Machine-learning estimates, not calculations

With surrogate HSE06, we obtain for the Ni_Ge-H_i complex in tetragonal GeO2 (remark: shallow levels aren't counted) a transition level above valence band (+1/0) of 0.7 eV.

With ML-estimated HSE06, we obtain for C on Si's site next to K on Si's site in beta-Si3N4 (space group P63/m) (remark: shallow levels aren't counted) a transition level above valence band (0/-1) of 1.39 eV.